- In2SeTe2 in Cc: ML-DFT (r2SCAN) r2SCAN band gap before spin-orbit correction 1.21 eV